Machine-learned estimates follow: all values approximate what the named method would give, and none is a calculation or measurement. Some random noise has been added.

Turning to Sb on the O sublattice adjacent to the S interstitial in TiO2 (I41/amd), the ML-estimated HSE06 neutral-pair binding energy amounts to 2.2 eV.
The ML-estimated HSE06 value of the pair dissociation energy (energy needed to split the neutral pair into isolated neutral defects) for the nearest-neighbour configuration of substitutional Re on the W site and substitutional Si on the Se site in bulk 2H-WSe2 is 0.61 eV.
Evaluating the neutral-interstitial binding energy for interstitial N attached to a vacancy with two Bi on neighbouring lattice sites in Ge (Fd-3m) with ML-estimated HSE06 gives 2.1 eV.
Here the complex binding energy (sum of the two neutral formation energies minus that of the neutral pair) for the As_Si substitutional defect directly beside the Pd-on-Si substitution in silicon is given by ML-estimated HSE06 as 1.49 eV.
For interstitial Li trapped at the V_N defect in Si3N4, we find the ML-estimated HSE06 binding energy (energy released when two neutral defects form a neutral pair) to be about 2.4 eV.
For the Pd(111)/ζ-Fe2N-type Mo2C(101) junction incorporating N at an areal density of 9.4 nm^-2 (remark: not checked against measurements), the relaxed work of adhesion at the ML-estimated r2SCAN level of theory is 1.9 J/m2.
For Cd(0001) on HfC(001) (rock salt structure) with 1.2e15 atoms/cm² of O trapped beneath the film (remark: not checked against measurements), we find the ML-estimated r2SCAN interfacial work of separation (both surfaces relaxed, impurity retained by the one that binds it more strongly) to be 1.5 J/m².
Using ML-estimated r2SCAN+rVV10, we find that the work of separation (relaxed separated slabs minus the joined interface, per unit area, with the impurity on its preferred side) for Bi(0001)/TaN-ended tungsten carbide-type TaN(10-11) with 2.0e14 Mg atoms per square centimetre between film and substrate (remark: this method has passed no lab check, and failed one on pairs that react) is 1.3 J/m2.
The ML-estimated HSE06 functional places the overall binding energy for a vacant site bordered by three Sn and one C in substitutional positions in Ge (remark: all defects neutral) at 1.9 eV.
With ML-estimated r2SCAN, the solute segregation energy (energy with the dopant at its preferred interface site less that with it in the semiconductor) for Zn at an interstitial site at the boundary between Si(001) and a film of PtIn2 (remark: an idealized interface) is -1.49 eV.
When the Ag(111)/Ta3N5(110) (pseudobrookite structure) boundary decorated with N at a dose of 5.3e14 cm^-2 (remark: this method failed its lab check) is treated with ML-estimated r2SCAN+rVV10, the work of separation (relaxed separated slabs minus the joined interface, per unit area, with the impurity on its preferred side) is about 0.42 J/m².
